The numbers that follow are not calculations or measurements: all are machine-learned estimates of what the specified method would give. Some random noise has been added.

Estimated binding energy for a pair of adjacent defects in α-Al2O3 comprising an interstitial Fe atom and one S atom in place of a host O atom (remark: all defects neutral) (estimated HSE06): about 0.0 eV.
At the estimated r2SCAN+rVV10 level, the relaxed work of adhesion for the NiAl(110)/Si-ended Ti3SiC2(0001) (312 MAX structure) interface after the addition of Al at an areal density of 2.2 nm^-2 (remark: this method has passed no lab check, and failed one on pairs that react) is about 3.0 J/m2.
We report the estimated r2SCAN+rVV10 relaxed separation work (lower of the values for leaving the impurity on the film or on the substrate) for a layer of Al(001) on a substrate of Ga2O3(010) (β-gallia structure) with N at 1.50 monolayer coverage sandwiched between them (remark: this method failed a lab check: a work of adhesion's change between two substrates) as about 2.2 J/m².
The value we adopt for the estimated HSE06 defect-defect binding energy of an extra Ru atom between lattice sites paired with the P-on-O substitution at nearest-neighbour distance in rutile GeO2 (remark: all defects neutral) is 3.0 eV.
Note on the interface between Ag(001) and Al-ended Ti2AlC(0001) (211 MAX structure) containing S at a dose of 8.3e14 cm^-2 (remark: this method has passed no lab check, and failed one on pairs that react): relaxed separation work with estimated r2SCAN+rVV10 is 0.96 J/m².
The estimated HSE06 result for the incremental binding energy (separate cluster and interstitial minus the combined complex, all neutral) of an extra C atom between lattice sites attached to the dopant-decorated vacancy Zn3V in silicon is 3.07 eV.
As for Ag(111) on LaOBr(001) (matlockite structure) with 5.8 atoms of B per square nanometre between them (remark: this method failed a lab check: a work of adhesion's change between two substrates), the relaxed adhesion energy (work per area to split the interface, minimized over which surface keeps the impurity) with estimated r2SCAN+rVV10 comes out at about 0.3 J/m2.
As for the nearest-neighbour configuration of interstitial vanadium and one Te atom in place of a host O atom in InGaZnO4 (P2/m), the neutral-pair binding energy with estimated HSE06 comes out at -0.2 eV.
We report the estimated r2SCAN best-site segregation energy (interface minus semiconductor interior) for substitutional P on the Si site sitting between the ScSi film and the Si(111) surface (remark: an idealized interface) as -0.7 eV.
The entry for wurtzite GaN with a single vanadium atom replacing Ga sitting right next to Sb at a site normally held by N records the estimated HSE06 defect-pair binding energy (all species neutral, positive for attraction) as 1.1 eV.
In this work, the binding energy (energy released when two neutral defects form a neutral pair) for a single Na interstitial and S at an interstitial site in adjacent positions in the cuprite Cu2O lattice at the estimated HSE06 level is 1.6 eV.
This section concerns Pt substituting for Si and P occupying one Si site on neighbouring sites in SiGe (F-43m), whose binding energy (cost of moving the two defects far apart, all species neutral) in estimated HSE06 is about 1.0 eV.
Next is an extra H atom between lattice sites at the interface of Ga on SiGe(001) (remark: an idealized interface), where estimated r2SCAN puts the interface segregation energy (referenced to the dopant inside the semiconductor, negative if the best interface site attracts it) at about -0.90 eV.
For the defect-pair binding energy (all species neutral, positive for attraction) for a pair of adjacent defects in SnO2 (P42/mnm) comprising substitutional S on the O site and the W_i defect, the estimated HSE06 value is 0.2 eV.
Here the pair binding energy (neutral charge states, negative if unbound) for the first-neighbour pair formed by substitutional Cr on the Si site and the Mn_Ge substitutional defect in SiGe is given by estimated HSE06 as about 2.1 eV.
The best-site segregation energy obtained with estimated r2SCAN for interstitial vanadium at the interface of Ni3Sn4 on Si(111) (remark: an idealized interface) is about -1.8 eV.
The estimated HSE06 result for the defect-pair binding energy (all species neutral, positive for attraction) of Hf occupying one Zr site paired with the As-on-O substitution at nearest-neighbour distance in ZrO2 (P21/c) is 0.22 eV.
